- largely disordered CrHf gate electrode on ZrO₂: ML-DFT-r2SCAN (remark: a learned potential made the glass; this method failed a lab check) effective gate work function φ_m,eff 3.58 eV
- As₂Ge₆In₃P₇Zn₃ (I4̄m2, tetragonal): ML-DFT-HSE06 predicted band gap 0.95 eV